Properties predicted by machine learning for real and hypothetical materials (not calculations):

## Rb2W2O7 in P21/c
ML-HSE results
optical dielectric constant: 3.58

## tetragonal As₂GdO₁₃PtSc₃ in P4̄
ML-r²SCAN results
optical dielectric constant: 4.95

## monoclinic Al₆Hf₂Na₄Se₁₈Sr₃ in P2₁
ML-r²SCAN results
electronic contribution to the dielectric constant from r2SCAN: 5.06

## tetragonal Cd₆Nb₂O₂₂P₂Te₃ in P4̄m2
ML-r2SCAN+U results
optical dielectric constant: 4.15

## rhombohedral BiInO₃ in R3m
ML-r²SCAN results
optical dielectric constant: 4.88

## RaAg2F8 in I422
ML-HSE results
optical dielectric constant: 2.42

## monoclinic FO₃SnTb in C2/m
ML-HSE06, on the structure from r2SCANh results
high-frequency dielectric constant (HSE06): 3.25

## triclinic CuF₂O₆S₂ in P1̄
ML-r2SCAN+rVV10 and HSE06 results
optical dielectric constant: 2.38

## Mg2GeS4 in I-42m
ML-r²SCAN results
electronic contribution to the dielectric constant from r2SCAN: 4.16

## UI2Br2 in C2/c
ML-r²SCAN results
electronic contribution to the dielectric constant from r2SCAN: 4.65

## cubic MoN₄SrZn₂ in P2₁3
ML-r2SCANh results
optical dielectric constant: 5.96

## monoclinic Co₂GaLi₃O₆ in C2/m
ML-HSE results
optical dielectric constant: 4.26

## Ca2P2O7 in C2/c
ML-HSE results
optical dielectric constant: 2.57

## monoclinic CuMo₂O₈Sb in C2/c
ML-r²SCAN results
optical dielectric constant: 9.3

## cubic In₂O₄Sr in Fd3̄m
ML-r²SCAN results
optical dielectric constant: 3.74

## CuGe(SO4)3 in R3c
ML-HSE results
optical dielectric constant: 2.72

## trigonal Ba₃In₂Te₄ in P3̄m1
ML-r²SCAN results
optical dielectric constant: 7.88

## rhombohedral In₂Lu₂O₉Sr₃ in R32
ML-r²SCAN results
electronic contribution to the dielectric constant from r2SCAN: 3.85

## triclinic CuF₆Rb₂Zn in P1
ML-HSE results
optical dielectric constant: 2.28

## monoclinic NiRb₂Se₃ in Cm
ML-r²SCAN results
optical dielectric constant: 6.84

## monoclinic Cr₂Na₂O₇ in P2₁/c
ML-r²SCAN results
optical dielectric constant: 3.02

## monoclinic CsErO₇P₂ in P2₁/c
ML-HSE results
optical dielectric constant: 2.50

## triclinic Hf₇O₁₆Si in P1
ML-r²SCAN results
optical dielectric constant: 4.39

## Er2CuB4O10 in P21/c
ML-r2SCAN and HSE06 results
optical dielectric constant: 3.44

## orthorhombic CsKPtSe₂ in Imm2
ML-HSE results
optical dielectric constant: 5.25

## orthorhombic Cs₂Li₁₄O₁₄Pb₃ in Immm
ML-r²SCAN results
optical dielectric constant: 3.62

## rhombohedral CaHgO₆Sr₃ in R3̄c
ML-HSE results
optical dielectric constant: 4.31

## orthorhombic CuGePSe in Pca2₁
ML-r²SCAN results
electronic contribution to the dielectric constant from r2SCAN: 13.8

## cubic Ca₃Ga₂O₁₂Si₃ in Ia3̄d
ML-r²SCAN results
electronic contribution to the dielectric constant from r2SCAN: 3.21

## monoclinic K₂S₄Te in C2/m
ML-HSE06, on the structure from r2SCANh results
high-frequency dielectric constant (HSE06): 5.36

## orthorhombic H₄K₂Mg in Pnma
ML-r²SCAN results
electronic contribution to the dielectric constant from r2SCAN: 2.64

## monoclinic Mg₂O₃Zn in Cc
ML-HSE results
optical dielectric constant: 3.02